Machine-learning estimates, not calculations

Calculations on cubic LaCd(100) grown on cubic Ni(100) with estimated r²SCAN+rVV10 yield a work per unit area to separate the interface into two free surfaces of 3.65 J/m².
Calculations on rhombohedral PtTe(0001) grown on hexagonal NbN(10-11) with estimated r²SCAN+rVV10 yield a work per unit area to separate the interface into two free surfaces of 2.11 J/m².
Calculations on Fd-3m HfMo2(100) on P6/mmm AlB2(0001) with estimated r²SCAN+rVV10 yield a work per unit area to separate the interface into two free surfaces of 5 J/m².
Calculations on cubic ZrRu(100) grown on tetragonal TaAs(103) with estimated r²SCAN+rVV10 yield a work per unit area to separate the interface into two free surfaces of 3.5 J/m².
Calculations on trigonal Ge₂Sb₂Te₅(0001) grown on trigonal Li₂CeP₂(0001) with estimated r²SCAN+rVV10 yield a work per unit area to separate the interface into two free surfaces of 0.43 J/m².
With estimated r²SCAN+rVV10, we obtain for Cmcm ScSi(010) on Fm-3m AcH2(111) a work per unit area to separate the interface into two free surfaces of 1.44 J/m².
Calculations on tetragonal MoO₂(100) grown on orthorhombic SrCaGe(100) with estimated r²SCAN+rVV10 (remark: this method failed a lab check: work of separation) yield a work per unit area to separate the interface into two free surfaces of 1.64 J/m².
With estimated r²SCAN+rVV10, we obtain for cubic TiRu(100) grown on hexagonal Zr(10-11) a work per unit area to separate the interface into two free surfaces of 5.49 J/m².
With estimated r²SCAN+rVV10, we obtain for tetragonal TiGa₃(001) grown on tetragonal Cu₂WS₄(001) (remark: this method failed a lab check: work of separation) a work per unit area to separate the interface into two free surfaces of 1.36 J/m².
Calculations on Pm-3m BaNbO3(111) on P63/mmc WSe2(0001) with estimated r²SCAN+rVV10 (remark: this method failed a lab check: work of separation) yield a work per unit area to separate the interface into two free surfaces of 1.46 J/m².
With estimated r²SCAN+rVV10, we obtain for orthorhombic BaPd(010) grown on cubic LaZn(111) a work per unit area to separate the interface into two free surfaces of 1.19 J/m².
With estimated r²SCAN+rVV10, we obtain for hexagonal Ni₃N(11-21) grown on orthorhombic Ni₂Si(001) a work per unit area to separate the interface into two free surfaces of 3.88 J/m².
Calculations on Pm-3m FeNi3(100) on Cmcm ZrSi2(001) with estimated r²SCAN+rVV10 yield a work per unit area to separate the interface into two free surfaces of 3.99 J/m².
With estimated r²SCAN+rVV10, we obtain for cubic LaZn(100) grown on tetragonal Hf₅Te₄(110) a work per unit area to separate the interface into two free surfaces of 1.46 J/m².
Calculations on cubic Fe(111) grown on orthorhombic W₂C(010) with estimated r²SCAN+rVV10 yield a work per unit area to separate the interface into two free surfaces of 5.29 J/m².
Calculations on hexagonal CaAgP(10-10) grown on orthorhombic Cu₂ZnSiS₄(010) with estimated r²SCAN+rVV10 yield a work per unit area to separate the interface into two free surfaces of 0.92 J/m².
With estimated r²SCAN+rVV10, we obtain for P63/mmc ZrNi3(10-10) on Fm-3m Co(110) a work per unit area to separate the interface into two free surfaces of 4.19 J/m².
With estimated r²SCAN+rVV10, we obtain for P6/mmm YB2(10-11) on Fm-3m LaMg3(111) a work per unit area to separate the interface into two free surfaces of 2.25 J/m².
With estimated r²SCAN+rVV10, we obtain for tetragonal YSi₂(001) grown on tetragonal MnPt(101) a work per unit area to separate the interface into two free surfaces of 2.96 J/m².
Calculations on cubic Ti₃AlN(110) grown on cubic Au(110) with estimated r²SCAN+rVV10 yield a work per unit area to separate the interface into two free surfaces of 5.05 J/m².
Calculations on Pb(111) on Ta-ended TaN(0001) (tungsten carbide structure) with estimated r²SCAN+rVV10 (remark: this method has passed no lab check, and failed one on pairs that react) yield a reversible work per unit area to separate the interface into two free surfaces of 2.97 J/m².
Calculations on Pnma PbBr2(001) on R-3m SmSI(0001) with estimated r²SCAN+rVV10 yield a work per unit area to separate the interface into two free surfaces of 0.26 J/m².
Calculations on Fm-3m TiC(100) on I-42m Cu2CdSnTe4(101) with estimated r²SCAN+rVV10 (remark: this method failed a lab check: work of separation) yield a work per unit area to separate the interface into two free surfaces of 0.91 J/m².
Calculations on tetragonal Mo₂N(001) grown on cubic YPt₃(100) with estimated r²SCAN+rVV10 yield a work per unit area to separate the interface into two free surfaces of 4.14 J/m².
Calculations on Fd-3m LiGa(110) on P21/c SrBiO3(010) with estimated r²SCAN+rVV10 (remark: this method failed a lab check: work of separation) yield a work per unit area to separate the interface into two free surfaces of 2.82 J/m².
Calculations on cubic YSe(100) grown on tetragonal PdHg(101) with estimated r²SCAN+rVV10 yield a work per unit area to separate the interface into two free surfaces of 1.64 J/m².
With estimated r²SCAN+rVV10, we obtain for tetragonal CuAu(101) grown on cubic HfW₂(111) a work per unit area to separate the interface into two free surfaces of 4.02 J/m².
Calculations on P63/mmc MnAs(10-10) on I222 Ag2BaSnSe4(010) with estimated r²SCAN+rVV10 (remark: this method failed a lab check: work of separation) yield a work per unit area to separate the interface into two free surfaces of 0.75 J/m².
Calculations on tetragonal CrO₂(101) grown on cubic TiC(100) with estimated r²SCAN+rVV10 yield a work per unit area to separate the interface into two free surfaces of 2.5 J/m².
With estimated r²SCAN+rVV10, we obtain for rhombohedral B₆P(10-11) grown on cubic CsAu(110) a work per unit area to separate the interface into two free surfaces of 1.13 J/m².
With estimated r²SCAN+rVV10, we obtain for orthorhombic Sc₂Te₃(001) grown on cubic BaZrO₃(110) a work per unit area to separate the interface into two free surfaces of 1.48 J/m².
With estimated r²SCAN+rVV10, we obtain for cubic GdSb(100) grown on cubic ScAl₃(110) a work per unit area to separate the interface into two free surfaces of 1.58 J/m².